Estimated by a model fitted to DFT

Compound & Space group & Case & Method & Result \\
\hline
zinc-blende ZnTe & - & C_int carrying total charge -1 & estimated HSE06 & migration barrier 0.77 eV \\
silicon & - & interstitial Au atom, q = 0 & ML-predicted HSE06 & long-range migration barrier 0.34 eV \\
BN & P63/mmc & interstitial cobalt diffusion, hexagonal, charge +3 & ML-r2SCAN & diffusion barrier 0.71 eV \\
MgO & - & Fe on interstitial sites [+1], rock-salt & ML-predicted r2SCAN & migration barrier 0.27 eV \\
ZrO2 & - & interstitial Cr [+3], tetragonal & estimated r2SCAN & rate-limiting migration barrier 2.49 eV \\
SiC & F-43m & As migration by the interstitial mechanism, 3C, charge +3 & ML-predicted r2SCAN & kinetic barrier to long-range diffusion 3.45 eV \\
GeO2 & P42/mnm & W interstitial with charge +2, rutile & ML-predicted HSE06 & migration barrier 1.6 eV \\
TaN & - & Co(N) diffusing via V(N), WC-type & ML-r2SCAN & migration barrier 4.78 eV \\
GaP & - & +2 state of mobile interstitial Ag, zinc-blende & estimated HSE06 & migration barrier 0.57 eV \\
ZnSe & - & interstitial Ga carrying total charge +1, zinc-blende & ML-estimated r2SCAN & rate-limiting migration barrier 0.91 eV \\
Ge & Fd-3m & mobile interstitial P in the -1 charge state, diamond-cubic & estimated HSE06 & kinetic barrier to long-range diffusion 0.66 eV \\
AlN & - & mobile interstitial Ge carrying total charge +2, wurtzite & ML-estimated r2SCAN & migration energy 1.02 eV \\
HfO2 & P21/c & Ag migration by the vacancy mechanism, monoclinic, on Hf's site, paired with a vacancy of Hf, charge -6 & estimated r2SCAN & migration barrier 2.61 eV \\
InGaAs2 & P-4m2 & Mo in interstitial configuration, q = +3, ordered zinc-blende & ML-r2SCAN & migration barrier 1.22 eV \\
Si2N2O & Cmc21 & interstitial In with charge +3, orthorhombic & surrogate HSE06 & migration energy 0.99 eV \\
WSe2 & - & interstitial Ga atoms with charge +1, bulk 2H & estimated HSE06 & migration energy 1.38 eV \\
TiO2 & I41/amd & Fe migration by the vacancy mechanism, anatase, on Ti's site, paired with a vacancy of Ti, charge -5 & estimated r2SCAN & long-range migration barrier 2.01 eV \\
rhombohedral FOY & - & interstitial vanadium diffusion, q=+2 & surrogate DFT (r2SCAN) & migration barrier 2.07 eV \\
Hf0.5Zr0.5O2 in hafnia's polar orthorhombic form, with Hf and Zr in alternate (001) planes & - & B(i) in charge state +1 & ML-predicted r2SCAN & migration energy 1.2 eV \\
LiTaO3 & R3c & N_O–V_O pair, q = +3, rhombohedral & ML-r2SCAN & long-range migration barrier 1.65 eV \\
Ga2O3 & - & -1 state of vacancy-mediated As_O (V_O partner), β-phase & surrogate HSE06 & activation energy for migration 3.89 eV \\
Al2O3 & R-3c & N migration by the interstitial mechanism, corundum, charge -1 & surrogate r2SCAN & kinetic barrier to long-range diffusion 1.77 eV \\
SiGe & F-43m & Cd migration by the interstitial mechanism, ordered zinc-blende, charge +1 & ML-estimated r2SCAN & migration enthalpy 0.65 eV \\
tetragonal SrTiO3 & - & mobile interstitial H with charge -1 & surrogate r2SCAN & migration barrier 0.92 eV \\